Neural-network predictions for known or invented materials (not simulated directly).

When VNiAl (Pmmn, no. 59) is calculated with ML-r²SCAN, the reflectance at 550 nm is 53.3 %. When Co3Ir (Pm-3n, no. 223) is calculated with ML-r²SCAN, the reflectance at 550 nm is 63.5 %. We ran ML-r²SCAN on ScNbAuZn (F-43m, no. 216) and found that its reflectance at 550 nm is 52.2 %. We ran ML-r²SCAN on Y8AgSe7 (Fm-3m, no. 225) and found that its reflectance at 550 nm is 46.6 %.